Machine-learning estimates, not calculations

Formula  Space group  Case  Method  Remark  Result
β-Ga2O3  C2/m  C on Ga's site next to interstitial Li  surrogate HSE06  -  complex binding energy for total charge +3 0.03 eV
monoclinic ZrO2  -  single Fe interstitial and the Be interstitial on neighbouring sites  ML-HSE06  -  E_B (neutral) 0.49 eV
zinc-blende ZnTe  -  silicon replacing a zinc atom beside a rhenium atom occupying a zinc site  ML-estimated HSE06  shallow levels aren't counted  0/-1 charge-state transition energy above the VBM 1.8 eV
diamond cubic Si  Fd-3m  interstitial F next to interstitial vanadium (V, which isn't a vacancy)  ML-predicted hybrid DFT (HSE06)  -  binding energy (positive means attraction) for E_F at the VBM -0.01 eV